A fitted model's guesses for possibly hypothetical materials (not calculations)

At the ML-DFT-r2SCAN level, LaSnP (space group I41md) shows an electron-phonon resistivity at 300 K of 64 μΩ-cm. According to ML-DFT-PBEsol, Hf$_2$CTl (space group #194) has an electron-phonon resistivity at 300 K of 11.2 μΩ-cm. According to ML-DFT-r2SCAN, Ti$_4$Fe$_3$Pd (space group #123) has an electron-phonon resistivity at 300 K of 18.1 μΩ-cm. At the ML-DFT-r2SCAN level, Li$_2$PtAl$_3$O$_6$ (space group #194) shows an electron-phonon resistivity at 300 K of 16.3 μΩ-cm.